Learned estimates of DFT results (not calculations):

ML-r2SCAN run on glassy Al-In-W-Si-O (cation ratio Al:In:W:Si = 31:25:23:21) (remark: a learned potential made the glass) finished: static dielectric constant = 8.9
ML-r2SCAN run on amorphous La43Zr27Hf20Si10 oxide (remark: a learned potential made the glass) finished: static dielectric constant = 21.4
ML-r2SCAN run on glassy Ti-B-O (cation ratio Ti:B = 58:42) (remark: a learned potential made the glass) finished: static dielectric constant = 15.1
ML-r2SCAN run on amorphous Ge48Sb17Se18Te17 (remark: a learned potential made the glass) finished: static dielectric constant = 28.3
ML-r2SCAN run on glassy Si27.1Ca18.8O16.2N37.9 (remark: a learned potential made the glass) finished: static dielectric constant = 11.4
ML-r2SCAN run on glassy Y-Sc-Hf-La-O (cation ratio Y:Sc:Hf:La = 66:23:6:5) (remark: a learned potential made the glass) finished: static dielectric constant = 19.4
ML-r2SCAN run on glassy Lu-Hf-O (cation ratio Lu:Hf = 65:35) (remark: a learned potential made the glass) finished: static dielectric constant = 16.5
ML-r2SCAN run on glassy Sr35.2Al16.6O24.6N23.6 (remark: a learned potential made the glass) finished: static dielectric constant = 14.6
ML-r2SCAN run on glassy aluminum-antimony-selenium (8 at.% Al, 14 at.% Sb and 78 at.% Se) (remark: a learned potential made the glass) finished: static dielectric constant = 14.1
ML-r2SCAN run on glassy zinc-germanium-tellurium-sulfur (28 at.% Zn, 23 at.% Ge, 10 at.% Te and 39 at.% S) (remark: a learned potential made the glass) finished: static dielectric constant = 14.5
ML-r2SCAN run on amorphous Co58Ti23Bi19 oxide (remark: a learned potential made the glass) finished: static dielectric constant = 20.4
ML-r2SCAN run on glassy titanium-boron-nitrogen-hydrogen (17 at.% Ti, 29 at.% B, 16 at.% N and 38 at.% H, 2.484 g/cc) (remark: a learned potential made the glass) finished: static dielectric constant = 13.6
ML-r2SCAN run on amorphous Ge7Se84S9 (remark: a learned potential made the glass) finished: static dielectric constant = 7.7
ML-r2SCAN run on amorphous La41Ba36Al13Zr10 oxide (remark: a learned potential made the glass) finished: static dielectric constant = 19.6
ML-r2SCAN run on amorphous Ti56Y44 oxynitride with 63% N (remark: a learned potential made the glass) finished: static dielectric constant = 27.4
ML-r2SCAN run on amorphous Co92Zn8 oxide (remark: a learned potential made the glass) finished: static dielectric constant = 13.6
ML-r2SCAN run on amorphous Si39Al34Y27 oxide (remark: a learned potential made the glass) finished: static dielectric constant = 8.8
ML-r2SCAN run on amorphous Te54Ta46 oxide (remark: a learned potential made the glass) finished: static dielectric constant = 21.5
ML-r2SCAN run on glassy La37.8Zr10.1O2.6N49.5 (remark: a learned potential made the glass) finished: static dielectric constant = 27.1
ML-r2SCAN run on amorphous As26Ga21Se53 (remark: a learned potential made the glass) finished: static dielectric constant = 12.7
ML-r2SCAN run on glassy Si0.658C0.342:H (27 at.% H, 2.085 g/cc) (remark: a learned potential made the glass) finished: static dielectric constant = 9.8
ML-r2SCAN run on amorphous Si84Ni16 at 2.604 g/cm³ (remark: a learned potential made the glass) finished: static dielectric constant = 19.6
ML-r2SCAN run on glassy P-La-O (cation ratio P:La = 64:36) (remark: a learned potential made the glass) finished: static dielectric constant = 10.1
ML-r2SCAN run on amorphous Mo58Y28Au14 oxynitride with 19% N (remark: a learned potential made the glass) finished: static dielectric constant = 17.8